Approximate values: calculated results with some random noise added.

With exchange and correlation described by approximate PBE0, the transition level ε(+1/0) measured from the VBM for a pair made of aluminum replacing silicon and arsenic replacing silicon in quartz (SiO2) (P3_221) is about 0.8 eV.
The value we adopt for the approximate PBE0 transition level ε(+1/0) measured from the VBM of a pair made of fluorine replacing oxygen and nitrogen replacing oxygen in hafnon (HfSiO4) is 2.2 eV.
Property: transition level ε(+1/0) measured from the VBM; system: a pair made of a boron-on-nitrogen antisite defect and carbon replacing nitrogen in hexagonal BN; approximate r²SCAN value: about 1.79 eV.
For a pair made of aluminum replacing scandium and hydrogen in an interstitial position in cubic Sc2O3 (remark: Al_Sc–H_i(-1) is lower with its parts further apart), the approximate HSE transition level ε(+1/-1) measured from the VBM is 3.45 eV.
The approximate PBE0 prediction for the transition level ε(-2/-3) measured from the VBM of Ge on Al's site next to Zr on Al's site in alpha-Al2O3 (R-3c) (remark: some electrons of Ge_Al–Zr_Al(-3) may be the host's own) is 8.57 eV.
Note on a pair made of an oxygen self-interstitial and an oxygen self-interstitial in ordered Hf0.5Zr0.5O2 (Pc, ordered alloy) (remark: O_i–O_i(-4) may not be converged): transition level ε(0/-4) measured from the VBM with approximate PBE0 is 2.96 eV.
Entry for a pair made of titanium replacing hafnium and yttrium replacing hafnium in m-HfO2: approximate HSE transition level ε(0/-1) measured from the VBM = 0.9 eV.
In this work, the transition level ε(+1/0) measured from the VBM for aluminum replacing silicon in zircon-type HfSiO4 at the approximate PBE0 level is about 0.66 eV.
The transition level ε(-1/-2) measured from the VBM for a pair made of boron replacing silicon and magnesium replacing silicon in 4H-SiC (remark: B_Si–Mg_Si can rearrange into a lower defect), according to approximate HSE, is about 0.95 eV.
